Surrogate-model predictions

[ML-estimated HSE06 hybrid DFT] diamond cubic Si [Fd-3m], interstitial F next to interstitial Mn: binding energy of the complex (positive means attraction) for (F_i-Mn_i) (q = +2) formed from F_i (q = +1) + Mn_i (q = +1) = 0.39 eV